A fitted model's guesses for real and hypothetical materials:

CsK2CeCl6 (cesium potassium cerium chloride) (P21/c)
functional: ML-r2SCAN+U
formation energy: -2.45 eV atom⁻¹

tetragonal Mg$_{2}$B$_{2}$H$_{2}$S$_{3}$O (P4/mmm, no. 123)
functional: ML-DFT-r2SCAN
ε(0): 7.7

amorphous Si49B25P18Ga8 oxide
functional: ML-r2SCAN with HSE06's shift
remark: a learned potential made the glass; this method failed a lab check
estimated optical gap E$_{opt}$ from Tauc extrapolation: 6.90 eV

TaPt2 on AlP(001)
functional: ML-r2SCAN with HSE06 band edges
remark: this method failed a lab check
n-type Schottky barrier height: 0.79 eV